{"compound": "ordered Sr0.5Ca0.5La2PtO6", "space_group": "P21/c", "method": "ML-r²SCAN shifted to the HSE06 gap", "threshold energy for direct absorption of 10 per micrometer [eV]": 4.7}
{"compound": "Mn3Ti3Sb2O16", "space_group": "P1", "method": "ML-r²SCAN+U shifted to the HSE06 gap", "threshold energy for direct absorption of 10 per micrometer [eV]": 3.1}
{"compound": "CsMgScCl6", "space_group": "P-31c", "method": "ML-r²SCAN+rVV10 shifted to the HSE06 gap", "threshold energy for direct absorption of 10 per micrometer [eV]": 6.0}
{"compound": "GdCuO3", "space_group": "Pnma", "method": "ML-r²SCAN shifted to the HSE06 gap", "threshold energy for direct absorption of 10 per micrometer [eV]": 2.1}
{"compound": "Na2AlB3O7", "space_group": "P-1", "method": "ML-r²SCAN shifted to the HSE06 gap", "threshold energy for direct absorption of 10 per micrometer [eV]": 8.4}
{"compound": "Ag2HfTiO5", "space_group": "I4/mmm", "method": "ML-r²SCAN shifted to the HSE06 gap", "threshold energy for direct absorption of 10 per micrometer [eV]": 4.5}
{"compound": "SnGeOF2", "space_group": "C2/m", "method": "ML-r²SCAN+rVV10 shifted to the HSE06 gap", "threshold energy for direct absorption of 10 per micrometer [eV]": 4.3}
{"compound": "Mg2Zr3ZnO9", "space_group": "Cmc21", "method": "ML-r²SCAN shifted to the HSE06 gap", "threshold energy for direct absorption of 10 per micrometer [eV]": 6.1}